Estimates for ideal, clean interfaces

formula	theory	remark	W_sep [J m-2]
Pnma PdGe(011)/P2/c YTaO₄(010) stack	surrogate r2SCAN+rVV10	this method failed a lab check: work of separation	0.53
P6₃/mmc AuSn(0001)/P2/c YTaO₄(010) stack	surrogate r2SCAN+rVV10	this method failed a lab check: work of separation	0.4
Fm-3m KF(100)/I4₁/a CaWO₄(001) stack	surrogate r2SCAN+rVV10	-	0.6
F-43m CdTe(111)A on Pnma PbBr2(001)	surrogate r2SCAN+rVV10	-	0.33